{"compound": "K2Mn(HPO4)2(H2PO4)2", "space_group": "P21/c", "method": "ML-r2SCAN+U", "bulk modulus [GPa]": 31.8}
{"compound": "La8TaMo5N14", "space_group": "C2/m, #12", "method": "ML-r2SCAN meta-GGA", "bulk modulus [GPa]": 175}
{"compound": "Ti2Mo2FeSb", "space_group": "R3m, #160", "method": "ML-r2SCAN meta-GGA", "bulk modulus [GPa]": 170}
{"compound": "BiCr2IrO8", "space_group": "Cmmm, #65", "method": "ML-r2SCAN+U", "bulk modulus [GPa]": 211}
{"compound": "SrLaAuGe", "space_group": "F-43m, #216", "method": "ML-r2SCAN meta-GGA", "bulk modulus [GPa]": 55}
{"compound": "BaWRe2N6", "space_group": "Amm2, #38", "method": "ML-r2SCAN meta-GGA", "bulk modulus [GPa]": 137}
{"compound": "BaPtAl3", "space_group": "I4mm", "method": "ML-r2SCAN meta-GGA", "bulk modulus [GPa]": 69}
{"compound": "Ni7Co", "space_group": "Pmmm, #47", "method": "ML-r2SCAN meta-GGA", "bulk modulus [GPa]": 218}